| Crystal | Symmetry | System | Functional | Remark | Result |
|---|---|---|---|---|---|
| Ni with La in solid solution (700 K) | - | - | ML-r²SCAN | - | free energy of segregation to grain boundaries -2.20 eV |
| BaSr3Ca2Mg3P6 | P3m1 | Mg and Sr on each other's sites, charge: 0 | ML-r²SCAN+rVV10 | - | energy to exchange two nearby atoms 1.84 eV |
| CHf2S6 | C2/m, No. 12 | for T = 300 K | ML-r²SCAN+rVV10 | - | isotopically pure lattice thermal conductivity 5.4 W/(m K) |
| Al(100) (Fm-3m) on top of BaO(100) (Fm-3m) | - | - | ML-r²SCAN+rVV10 with HSE06 band edges | this method failed a lab check | electron barrier 0.41 eV |
| BaBiNi7Si2Sn | P2/m, No. 10 | (110) slab | ML-r²SCAN | - | work function 3.53 eV |
| Cs2H18MnNb15Rb | I4/mmm, No. 139 | - | ML-r²SCAN | - | shear modulus 21.4 GPa |
| Ga4Mg8O16Ti | P-1, No. 2 | - | ML-HSE | - | electronic permittivity 3.34 |
| KCl(100) (Fm-3m) grown on C(111) (Fd-3m) | - | - | ML-r²SCAN+rVV10 | this method failed a lab check | work of separation 0.54 J/m² |
| GaNb4Te4Se4 | F-43m | - | ML-r²SCAN | without LO-TO splitting | highest zone-center phonon frequency 294 cm⁻¹ |
| Ga3GeNiY | P21, No. 4 | (20-1) slab | ML-r²SCAN | - | work function 4.11 eV |
| AlIn on amorphous Al2O3 with 7 O/nm² between them | - | - | ML-r²SCAN | a learned potential made the glass; this method failed a lab check | effective work function 4.14 eV |
| BiO3Zn | P-1, No. 2 | - | ML-HSE | - | estimated band gap 2.04 eV |
| BeGaGeLiP2S2 | P-4, No. 81 | - | ML-r²SCAN | - | mean lattice thermal conductivity with one isotope of each element at 300 K by the Boltzmann equation in r2SCAN 26.5 W/(m K) |
| NbPdSr2 | Fm-3m, No. 225 | (210) slab | ML-r²SCAN | - | work function 2.57 eV |
| ZnxCd1−xSe (x = 0.5625)–AlxGa1−xP (x = 0.5) heterointerface on a (001) GaAs substrate | - | - | ML-HSE06 + SOC | this method failed a lab check | electron barrier from the first layer into the second 0.28 eV |
| LiAlBr4 | Imma | at 300 K | ML-r²SCAN+U | - | isotopically pure lattice thermal conductivity 0.82 W/(m K) |